Machine-learning estimates, not calculations

Calculations on I-4 Ni3P(101) on I-42d CuInS2(110) with surrogate r²SCAN+rVV10 (remark: this method failed a lab check: work of separation) yield a work of separation of 1.52 J/m².

With surrogate r²SCAN+rVV10, we obtain for tetragonal IrO₂(110)/cubic TmIn₃(100) a work of separation of 3.77 J/m².

With surrogate r²SCAN+rVV10, we obtain for tetragonal RuO₂(101)/cubic ZnS(100) (remark: this method failed a lab check: work of separation) a work of separation of 0.74 J/m².

Calculations on Im-3m Nb(110) on F-43m ScPtSb(100) with surrogate r²SCAN+rVV10 (remark: this method failed a lab check: work of separation) yield a work of separation of 2.52 J/m².

Calculations on hexagonal Sm(0001)/cubic InTe(111) with surrogate r²SCAN+rVV10 yield a work of separation of 2.13 J/m².

With surrogate r²SCAN+rVV10, we obtain for cubic Au(110)/orthorhombic ScGe(001) a work of separation of 2.47 J/m².

With surrogate r²SCAN+rVV10, we obtain for P63mc ZnO(0001)A on 4H SiC(0001)A a work of separation of 5.24 J/m².

With surrogate r²SCAN+rVV10, we obtain for hexagonal TaSi₂(101̄1)/cubic Ni(100) a work of separation of 5.03 J/m².

With surrogate r²SCAN+rVV10, we obtain for cubic Mo₃Si(110)/cubic MgCu₂(110) a work of separation of 4.76 J/m².

With surrogate r²SCAN+rVV10, we obtain for orthorhombic Y₄C₅(110)/cubic K(111) a work of separation of 0.74 J/m².

With surrogate r²SCAN+rVV10, we obtain for orthorhombic YGe(010)/tetragonal CuAl₂(110) a work of separation of 2.2 J/m².

Calculations on orthorhombic Ru₅Si₃(010)/tetragonal SeO₂(100) with surrogate r²SCAN+rVV10 (remark: this method failed a lab check: work of separation) yield a work of separation of 0.93 J/m².

Calculations on Nb(110) deposited on MoN(101̄0) with surrogate r²SCAN+rVV10 (remark: this method has passed no lab check, and failed one on pairs that react) yield a work of separation of 4.16 J/m².

Calculations on cubic AlAs(110)/orthorhombic LiC(101) with surrogate r²SCAN+rVV10 yield a work of separation of 0.33 J/m².

With surrogate r²SCAN+rVV10, we obtain for orthorhombic Mo₂C(010)/hexagonal LaZn₅(112̄1) a work of separation of 3.43 J/m².

Calculations on trigonal Ac₂O₃(011̄1)/rhombohedral RbNdO₂(0001) with surrogate r²SCAN+rVV10 yield a work of separation of 0.17 J/m².

Calculations on P63/mmc Ti(0001) on Aem2 Ta3S2(010) with surrogate r²SCAN+rVV10 yield a work of separation of 2.6 J/m².

Calculations on Mg(0001) deposited on Mg-ended KMgF₃(001) with surrogate r²SCAN+rVV10 (remark: this method failed a lab check: a work of adhesion's change between two substrates) yield a work of separation of 0.35 J/m².

With surrogate r²SCAN+rVV10, we obtain for orthorhombic Ba₃GeO(010)/rhombohedral CaCN₂(011̄2) a work of separation of 0.71 J/m².

With surrogate r²SCAN+rVV10, we obtain for Ni(001) deposited on brookite-type TiO₂(110) (remark: this method failed a lab check: a work of adhesion's change between two substrates) a work of separation of 1.58 J/m².

Calculations on cubic SrHg(111)/hexagonal Pd₂Si(112̄1) with surrogate r²SCAN+rVV10 yield a work of separation of 1.91 J/m².

With surrogate r²SCAN+rVV10, we obtain for trigonal Ba₅Ta₄O₁₅(0001)/hexagonal WSe₂(0001) a work of separation of 0.38 J/m².

With surrogate r²SCAN+rVV10, we obtain for Pm-3m AuZn(111) on Pm-3m TiIr3(110) a work of separation of 4.11 J/m².

Calculations on Hf(0001) deposited on GaPO₄(011̄2) with surrogate r²SCAN+rVV10 (remark: this method failed a lab check: a work of adhesion's change between two substrates) yield a work of separation of 2.59 J/m².